# Output of a DFT surrogate for possibly hypothetical materials (not calculations)

[ML-r²SCAN] CsTaSe3 (Cmc21): mean electron effective mass = 0.65 m_e
[ML-r²SCAN] AuPtZr2 (Pm-3m, #221): formation energy = -0.73 eV/atom
[ML-r²SCAN+rVV10] Hf6RbS32Sc13 (P2/m, #10): mean electron effective mass = 1.09 m_e
[ML-r²SCAN+rVV10] amorphous aluminum lanthanum silicon oxynitride (La/(Al+La+Si) = 0.17, Si/(Al+La+Si) = 0.15, N/(N+O) = 0.5) (remark: a learned potential made the glass): Young's modulus = 154 GPa
[ML-r²SCAN+rVV10] CeS6Zr2 (C2/m, #12): shear modulus = 19.5 GPa
[ML-r²SCAN] Ag6Bi4Ca (P-6m2, #187): estimated band gap = 0.00 eV
[ML-r²SCAN] amorphous In0.78W0.18Ga0.04O1.77 (remark: a learned potential made the glass): static dielectric constant = 16.9
[ML-r²SCAN+rVV10 with HSE06 band edges] RbScS2 (R-3m), interstitial S (remark: further charges may be stable): transition level above valence band (+1/0) = 0.37 eV
[an ML model of a dielectric-dependent hybrid + SOC] NaNbO3/PbZr0.25Ge0.75O3 interface, (001) orientation, at the in-plane lattice constant of Sr0.5Pb0.5Ti0.75Ge0.25O3 (remark: this method failed a lab check): electron barrier from the first layer into the second = 0.65 eV
[ML-r²SCAN] ScPd2Ga/CdSe(000-1): interface energy = -0.39 J/m²
[ML-r²SCAN+rVV10] amorphous Hf35Y25Ge23Si17 oxide (remark: a learned potential made the glass): density = 6.02 g/cm³
[ML-r²SCAN] Ca8Ge24Sr3Zn (Imma, #74): shear modulus = 32.0 GPa
[ML-HSE06] Ba3Sr6Al6N6O17 (C2/m): electronic permittivity = 3.31
[ML-r²SCAN+rVV10 with HSE06 band edges] R-3m Ti5Al2C3(0001)/Fd-3m C(110) stack, lattice match 4 (remark: this method failed a lab check): electron barrier = 4.47 eV
[ML-r²SCAN] Co2CuGe3 (P2/m): formation energy = -0.02 eV/atom
[ML-r²SCAN] Ca3Au/InAs(001): interface energy = -1.77 J/m²